Machine-learning estimates, not calculations

| formula | functional | remark | result |
|---|---|---|---|
| Cr₅B₃(112) (I4/mcm)/Cu₂HgSiS₄(010) (Pmn2₁) | surrogate r2SCAN+rVV10 | this method failed a lab check: work of separation | work of interfacial separation 2.4 J/m2 |
| BeAl₂O₄(100) (Pnma)/Pb₂O₃(101̄) (P2₁/c) | surrogate r2SCAN+rVV10 | - | work of interfacial separation 1.8 J/m2 |
| Bi(0001) (R3̄m)/AgI(111)A (F4̄3m) | surrogate r2SCAN+rVV10 | this method failed a lab check: work of separation | work of interfacial separation 0.4 J/m2 |
| Ru₄Si₃(001) (Pnma)/TiN(100) (Fm3̄m) | surrogate r2SCAN+rVV10 | - | work of interfacial separation 2.2 J/m2 |
| Co₂AlSi₂(011̄1) (P3̄m1)/GaSe(0001) (P6̄m2) | surrogate r2SCAN+rVV10 | this method failed a lab check: work of separation | work of interfacial separation 0.4 J/m2 |
| ThN(111) (Fm3̄m)/CdTe(111)B (F4̄3m) | surrogate r2SCAN+rVV10 | this method failed a lab check: work of separation | work of interfacial separation 1.8 J/m2 |
| YH₂(111) (Fm3̄m)/Nb₃Au(111) (Pm3̄n) | surrogate r2SCAN+rVV10 | - | work of interfacial separation 2.4 J/m2 |
| Be(0001) on LiTaO3(10−10) (lithium niobate structure) | surrogate r2SCAN+rVV10 | this method failed a lab check: a work of adhesion's change between two substrates | work of separation (WoS) 0.9 J/m2 |
| LuS(100) (Fm3̄m)/AlInAs₂(112) (P4̄m2) [zincblende (110)] | surrogate r2SCAN+rVV10 | this method failed a lab check: work of separation | work of interfacial separation 1 J/m2 |
| WSi₂(001) (I4/mmm)/KPrTe₂(101̄4) (R3̄m) | surrogate r2SCAN+rVV10 | this method failed a lab check: work of separation | work of interfacial separation 1 J/m2 |
| Cr₅B₃(112) (I4/mcm)/Ag₂BaS₂(0001) (P3̄m1) | surrogate r2SCAN+rVV10 | this method failed a lab check: work of separation | work of interfacial separation 2.1 J/m2 |
| PtSe₂(0001) (P3̄m1)/HfSe₂(0001) (P3̄m1) | surrogate r2SCAN+rVV10 | this method failed a lab check: work of separation | work of interfacial separation 0.3 J/m2 |
| C2/m NbTe2(10-1) on P-1 HfZrO4(110) [baddeleyite (110)] | surrogate r2SCAN+rVV10 | this method failed a lab check: work of separation | work of interfacial separation 0.4 J/m2 |
| W(110) (Pm3̄n)/HfSi(001) (Pnma) | surrogate r2SCAN+rVV10 | - | work of interfacial separation 4.4 J/m2 |
| P63/mmc Dy(10-10) on Fm-3m LaS(100) | surrogate r2SCAN+rVV10 | - | work of interfacial separation 1.3 J/m2 |
| Pt₂Si(100) (I4/mmm)/Pt₃Ge₂(001) (Pnma) | surrogate r2SCAN+rVV10 | - | work of interfacial separation 2.4 J/m2 |